ML-r2SCAN+rVV10 gives amorphous Si<sub>26.6</sub>B<sub>15</sub>O<sub>24</sub>N<sub>34.5</sub> (remark: a learned potential made the glass) a formation energy of -1.65 eV/atom.
ML-r²SCAN gives amorphous cobalt-magnesium-chromium-boron (30 at.% Co, 23 at.% Mg, 5 at.% Cr and 42 at.% B) (remark: a learned potential made the glass) a formation energy of -0.01 eV/atom.
ML-r²SCAN predicts that amorphous tungsten-hafnium (66 at.% W and 34 at.% Hf) (remark: a learned potential made the glass) has a formation energy of 0.27 eV/atom.
ML-r2SCAN+rVV10 gives amorphous lanthanum-boron-nitrogen-hydrogen (18 at.% La, 27 at.% B, 37 at.% N and 18 at.% H, mass density 1.950 g cm⁻³) (remark: a learned potential made the glass) a formation energy of -1.23 eV/atom.
ML-r2SCAN+rVV10 gives amorphous Hf83Si13Ta4 oxide (remark: a learned potential made the glass) a formation energy of -3.59 eV/atom.
ML-r2SCAN+rVV10 predicts that amorphous W<sub>23.5</sub>Si<sub>2</sub>O<sub>74.5</sub> (remark: a learned potential made the glass) has a formation energy of -2.25 eV/atom.
ML-r2SCAN+rVV10 predicts that amorphous aluminum-carbon (51 at.% Al and 49 at.% C, mass density 2.380 g cm⁻³) (remark: a learned potential made the glass) has a formation energy of 0.22 eV/atom.
ML-r2SCAN+rVV10 predicts that amorphous indium-arsenic-selenium (68 at.% In, 17 at.% As and 15 at.% Se) (remark: a learned potential made the glass) has a formation energy of -0.18 eV/atom.